Compound	Space group	Theory	Result
GaCl₃	#149	ML-r²SCAN+U+rVV10 and HSE06	high-frequency relative permittivity 3.10
Zn16PdSn7O32	C2/m	ML-HSE06, on the structure from r²SCAN	HSE06 electronic dielectric constant 4.01